Machine-learning estimates, not calculations

N migration by the interstitial mechanism in SnO [P4/nmm] (tetragonal, charge +1) was studied in estimated HSE06, where its rate-limiting migration barrier equals 1.5 eV.
Within ML-predicted HSE06, a single F atom replacing C adjacent to substitutional Be on the C site in cubic diamond (C) is found to have a pair binding energy at total charge 0 of 5.93 eV.
Within ML-predicted HSE06, the Al_Mo-Se_S pair in 2H-MoS2 [P63/mmc] is found to have a pair binding energy for a Fermi level at the valence band's top of 0.05 eV.
A F interstitial paired with interstitial Li in 3C-SiC was studied in ML-HSE06, where its binding energy (positive if they attract) (F_i(+1) + Li_i(+1) → F_i–Li_i(+2)) equals 0.15 eV.
A single Mo atom replacing Al as a nearest neighbour of the Se_N substitutional defect in wurtzite AlN was studied in surrogate HSE06 (remark: shallow levels aren't counted), where its location of ε(+4/+3) above the valence band edge equals 0.52 eV.
Within estimated HSE06, diffusing Mo interstitials in the +1 charge state in WSe2 (bulk 2H) is found to have a migration enthalpy of 1.37 eV.
Within ML-HSE06, the O_Al-Sr_Al complex in α-Al2O3 [R-3c] (remark: shallow levels aren't counted) is found to have a position of the -2/-3 level above the VBM of 5.34 eV.
A complex of the Se_N substitutional defect and a single N interstitial at nearest-neighbour separation in hexagonal GaN was studied in estimated HSE06 (remark: shallow levels aren't counted), where its +1/0 thermodynamic level below the CBM equals 1.71 eV.
Within ML-predicted r2SCAN, Na migration by the vacancy mechanism in MgO [Fm-3m] (rock-salt, on Mg's site, paired with a vacancy of Mg, charge -3) is found to have a long-range migration barrier of 2.12 eV.
Within ML-predicted HSE06, a complex of germanium in place of one hafnium atom and phosphorus replacing a hafnium atom in hafnon, HfSiO4 is found to have a fixed-charge binding energy (q = -1) of 0.53 eV.
P occupying one O site as a nearest neighbour of Li on the Zn sublattice in wurtzite ZnO was studied in ML-HSE06 (remark: shallow levels aren't counted), where its transition level above valence band (+4/+2) equals 0.71 eV.
Within surrogate r2SCAN, the interstitial Zn atom [+2] in AlAs (zinc-blende) is found to have an activation energy for migration of 0.53 eV.
Within ML-HSE06, the nearest-neighbour pair of one Mn atom in an interstitial position and one Al atom in place of a host Ge atom in rutile GeO2 [P42/mnm] is found to have a binding energy for Al_Ge(-1) + Mn_i(+2) → Al_Ge–Mn_i(+1) of 1.17 eV.
Within ML-HSE06, the Ba_Hf-C_i complex in monoclinic HfO2 is found to have a binding energy with the Fermi level at the conduction band's bottom of -0.7 eV.
One Si atom in place of a host B atom immediately neighbouring the In-on-B substitution in h-BN [P63/mmc] was studied in ML-HSE06, where its binding energy evaluated at the conduction band's bottom equals 0.38 eV.
Within ML-r2SCAN, Mo_int in charge state 0 in ZrO2 [P21/c] (monoclinic) is found to have a long-range migration barrier of 2.67 eV.
The Sn_Si-Te_O pair in α-quartz SiO2 was studied in estimated HSE06, where its reaction energy gain for Sn_Si(-1) + Te_O(-1) → Sn_Si–Te_O(-2) equals 0.96 eV.
W on Ca's site next to interstitial N in fluorite CaF2 was studied in ML-predicted HSE06, where its charge-neutral pair binding energy equals 3.97 eV.
A Mg_In substitution paired with a cobalt atom at an interstitial site in bixbyite In2O3 was studied in ML-predicted HSE06, where its binding energy (attraction positive) for Mg_In(0) + Co_i(+2) → Mg_In–Co_i(+2) equals 1.61 eV.
A complex of a Cl interstitial and a K atom at an interstitial site in C-type Y2O3 was studied in ML-predicted HSE06, where its binding energy (positive if they attract) (Fermi level at mid-gap) equals 0.57 eV.
The Fe_i-Fe_i complex in hexagonal La2O3 was studied in ML-HSE06, where its energy gain upon Fe_i(+2) + Fe_i(+2) → Fe_i–Fe_i(+4) equals -0.05 eV.
The W interstitial in charge state +6 in rhombohedral YOF was studied in ML-predicted r2SCAN, where its migration barrier equals 2.72 eV.
Within ML-predicted HSE06, the As_Ga-Sn_Ga pair in zinc-blende GaAs [F-43m] (remark: shallow levels aren't counted) is found to have a E(+3/+2) − E_VBM of 0.16 eV.
Na on the Ga sublattice directly beside the As_Ga substitutional defect in β-Ga2O3 was studied in estimated HSE06 (remark: shallow levels aren't counted), where its ε(0/-2) measured down from the conduction band edge equals 0.47 eV.